Properties predicted by machine learning for possibly hypothetical materials (not first-principles results):

When the (110) NbNi5Be2 surface (P4/mmm) is calculated with ML-DFT (r2SCAN), the adsorption energy of H by r2SCAN is -0.83 eV. We ran an ML model of the study of adsorption in HSE06 (starting from r2SCAN+rVV10's structures) on the (110) BeSnAs2 surface (I-42d) and found that its adsorption energy of S by HSE06 is -0.23 eV. We ran ML-DFT (r2SCAN) on the (103) LiCaBi9Sb surface (F222) and found that its adsorption energy of O by r2SCAN is -0.02 eV. When the (11-20) Zn3Cd9Te3SeS8 surface (P3m1) is calculated with ML-DFT (r2SCAN), the adsorption energy of OH by r2SCAN is 0.73 eV.